# Properties predicted by machine learning for known or invented materials

| compound | method | remark | unrelaxed work of separation [J m⁻²] |
|---|---|---|---|
| largely disordered AlNb–a-HfO2 interface | ML-r2SCAN | a learned potential made the glass | 2.55 |
| NiZr–a-SiO2 interface | ML-r2SCAN | a learned potential made the glass | 2.19 |
| AuCa–a-ZrO2 interface | ML-r2SCAN | a learned potential made the glass | 2.45 |
| CoLu–a-HfO2 interface | ML-r2SCAN | a learned potential made the glass | 3.38 |
| NbN on amorphous HfO2 | ML-r2SCAN | a learned potential made the glass | 2.46 |
| Lu3Al–a-SiO2 interface | ML-r2SCAN | a learned potential made the glass | 3.30 |
| SbZr–a-HfSiO4 interface | ML-r2SCAN | a learned potential made the glass | 0.75 |
| CaTi on amorphous SiO2 | ML-r2SCAN | a learned potential made the glass | 2.92 |
| crystalline MoNi–a-Al2O3 interface, interfacial oxygen 7 nm⁻² | ML-r2SCAN | a learned potential made the glass | 1.84 |
| crystalline Zr3AlN4 on amorphous Al2O3 | ML-r2SCAN | a learned potential made the glass | 1.90 |
| Ru3Tc–a-SiO2 interface | ML-r2SCAN | a learned potential made the glass | 0.99 |
| CdRh–a-Al2O3 interface | ML-r2SCAN | a learned potential made the glass | 0.75 |
| YNb–a-SiO2 interface | ML-r2SCAN | a learned potential made the glass | 2.91 |
| V3Zr on amorphous Al2O3 | ML-r2SCAN | a learned potential made the glass | 3.44 |
| crystalline Ta3YN4 on amorphous ZrO2 | ML-r2SCAN | a learned potential made the glass | 1.98 |
| Fe3Ca–a-SiO2 interface | ML-r2SCAN | a learned potential made the glass | 2.14 |